Calculated results with some random noise added

{"formula": "silicon", "case": "Se_Si substitutional defect immediately neighbouring substitutional In on the Si site", "xc": "approximate HSE06", "ε(+1/0) above the valence band maximum [eV]": 0.92}
{"formula": "monoclinic HfO2", "sg": "P21/c", "case": "N_i-N_i pair", "xc": "approximate HSE06", "thermodynamic charge transition level (+2/0) from the valence band [eV]": 2.19}